{"formula": "P42/mnm IrO2(100) on P21/c As2Se3(010), fit 2", "xc": "ML-r2SCAN+rVV10 with HSE06 band edges", "remark": "this method failed a lab check", "barrier height Φ_Bn [eV]": 1.35}
{"formula": "I41/amd Mo2N(100) on R3m Sb2TeSe2(0001)", "xc": "ML-r2SCAN+rVV10 with HSE06 band edges", "remark": "this method failed a lab check", "barrier height Φ_Bn [eV]": -0.21}